To the reader: each result here is what a machine-learned model estimates the named functional would give, not a calculation or measurement. Some random noise has been added.

The ML-estimated r²SCAN value of the dopant segregation energy for a substitutional Mg atom placed at the Co-on-Ge(110) interface (remark: an idealized interface) is -2.2 eV.
Method: ML-estimated r²SCAN; property: segregation energy (best interface site versus semiconductor bulk, negative values favour pile-up); structure: the Bi_Si substitutional defect at the SiGe(110) face beneath a layer of Ru (remark: an idealized interface); value: about -1.26 eV.
Turning to a single Zn interstitial at the boundary between Si(001) and a film of BaSi (relaxed from COD 2311051) (remark: an idealized interface), the ML-estimated r²SCAN segregation energy (best interface site versus semiconductor bulk, negative values favour pile-up) amounts to -2.1 eV.
According to ML-estimated r²SCAN, the solute segregation energy (energy with the dopant at its preferred interface site less that with it in the semiconductor) for a single Cu interstitial located at the Si(111)/Pt2Si boundary (remark: an idealized interface) equals -1.4 eV.
The ML-estimated r²SCAN value of the minimum segregation energy (interface minus semiconductor interior, at the most favourable site) for one S atom in place of a host Si atom in the interfacial region of V4As3/Si(111) (remark: an idealized interface) is about -2.29 eV.
Based on ML-estimated r²SCAN, the interfacial dopant segregation energy for a single S interstitial sitting between the RhGa film and the Si(001) surface (remark: an idealized interface) is estimated at -2.8 eV.
In ML-estimated r²SCAN, the segregation energy per dopant atom associated with a single Be atom replacing Si at the interface of amorphous Dy0.9Si0.1O1.55 on SiGe(001) (remark: an idealized interface; a learned potential made the glass) is -0.7 eV.
Our ML-estimated r²SCAN estimate of the segregation energy (final minus initial energy as the dopant leaves the semiconductor interior for the best interface site) for one C atom in place of a host Si atom at the junction of amorphous Y2O3 and Si(001) (remark: an idealized interface; a learned potential made the glass) is -0.6 eV.
Here the interface segregation energy for Cu at an interstitial site at the SiGe(110) face beneath a layer of Sb (arsenic type) (remark: an idealized interface) is given by ML-estimated r²SCAN as -1.38 eV.
What does ML-estimated r²SCAN give for the segregation energy per dopant atom of a substitutional Ga atom at the interface of Si(111) with an overlayer of Zr5Ge3 (remark: an idealized interface)? about -0.72 eV.
The best-site segregation energy (interface minus semiconductor interior) for a single Sn atom replacing Si at the interface of Si(001) with an overlayer of Li (remark: an idealized interface), according to ML-estimated r²SCAN, is about -1.19 eV.
Q: What is the ML-estimated r²SCAN segregation energy (final minus initial energy as the dopant leaves the semiconductor interior for the best interface site) for the Cu interstitial at the plane of contact between TaC and Ge(110) (remark: an idealized interface)? A: -1.8 eV.
